ML estimates for possibly hypothetical materials.

| compound | method | remark | result |
|---|---|---|---|
| Tl (0001)/1L-HfS₂ contact | ML-r2SCAN+rVV10 with HSE06 band edges | this method failed a lab check | Ec − EF at the interface 0.23 eV |
| cubic Nb₃Pt (100) grown on orthorhombic Ca₂SnO₄ (101) | ML-r2SCAN+rVV10 | this method failed a lab check | separation work 2.57 J/m2 |
| Ag (111) deposited on scheelite-structured LiYF₄ (101) | ML-r2SCAN+rVV10 with HSE06 band edges | - | Ec − EF at the interface 4.19 eV |
| non-crystalline Si₁₉.₄Y₁₀.₈Hf₇.₁O₅₀.₂N₁₂.₆ | ML-r²SCAN | a learned potential made the glass | static relative permittivity 11.7 |